ML-DFT (r2SCAN) predicts that ScGa7P8 in F-43m has a formation energy of -0.55 eV atom⁻¹.
ML-DFT (r2SCAN) gives Ta2Ti4Zn2GeC in P2/c a formation energy of -0.49 eV atom⁻¹.
ML-r2SCAN+rVV10 gives Mg2SrF6 in P-6 a formation energy of -3.89 eV atom⁻¹.
ML-DFT (r2SCAN) predicts that Sr3CaCl4F4 in P4mm has a formation energy of -3.57 eV atom⁻¹.
ML-rev-vdW-DF2 gives Ba3P3O10Cl in Pca21 a formation energy of -2.90 eV atom⁻¹.
ML-DFT (r2SCAN) predicts that RhPd5Cu4 in P4/mmm has a formation energy of -0.04 eV atom⁻¹.
ML-r2SCAN+rVV10 predicts that Na2CO3 (disodium carbonate) in P21/m has a formation energy of -1.93 eV atom⁻¹.
ML-DFT (r2SCAN) gives BiGaO3 in Pcca a formation energy of -1.70 eV atom⁻¹.
ML-r2SCAN+rVV10 predicts that Zr2Na2Te in P21/m has a formation energy of -0.41 eV atom⁻¹.
ML-DFT (r2SCAN) gives Ru2Ag5Zn5 in C2/m a formation energy of 0.02 eV atom⁻¹.
ML-DFT (r2SCAN) gives Ir2AuSi2 in P-3m1 a formation energy of -0.45 eV atom⁻¹.
ML-r2SCAN+U+rVV10 gives ScHfWO6 in P42nm a formation energy of -3.22 eV atom⁻¹.
ML-DFT (r2SCAN) gives MnTa2Se4 in C2/m a formation energy of -0.88 eV atom⁻¹.
ML-r2SCAN+rVV10 gives C18H13BrN2O2 in P-1 a formation energy of -0.06 eV atom⁻¹.
ML-DFT (r2SCAN) predicts that Au4Sn5 in Fmmm has a formation energy of -0.04 eV atom⁻¹.
ML-DFT (r2SCAN) gives La5Sn2Te2 in Cmce a formation energy of -1.27 eV atom⁻¹.